Values estimated by a neural network (not first-principles results):

Calculations on Pnma HfSi(110) on Pnma CaMnO3(010) with ML-r2SCAN+rVV10 (remark: this method failed a lab check) yield a W$_{sep}$ of 4.3 J m-2.

With ML-r2SCAN+rVV10, we obtain for Im-3m Mo(110) on Pnma YScO3(110) (remark: this method failed a lab check) a W$_{sep}$ of 1.9 J m-2.

With ML-r2SCAN+rVV10, we obtain for Fm-3m NaCl(100) on I41/a ZrGeO4(112) (remark: this method failed a lab check) a W$_{sep}$ of 0.6 J m-2.

With ML-r2SCAN+rVV10, we obtain for a tetragonal Zn$_{3}$P$_{2}$(001)/h-YInO$_{3}$(10-10) junction (remark: this method failed a lab check) a W$_{sep}$ of 1.3 J m-2.

With ML-r2SCAN+rVV10, we obtain for Fd-3m ZrMo2(110) on Cmcm TlI(001) (remark: this method failed a lab check) a W$_{sep}$ of 1.7 J m-2.

With ML-r2SCAN+rVV10, we obtain for Pm-3m MgAu(110) on F-43m GaAs(111)B (remark: this method failed a lab check) a W$_{sep}$ of 1.4 J m-2.

With ML-r2SCAN+rVV10, we obtain for a hexagonal Co(0001)/cubic AgCl(100) junction (remark: this method failed a lab check) a W$_{sep}$ of 1.4 J m-2.

Calculations on a monoclinic LaNbO$_{4}$(22-1)/hexagonal CdSe(10-10) junction with ML-r2SCAN+rVV10 (remark: this method failed a lab check) yield a W$_{sep}$ of 0.7 J m-2.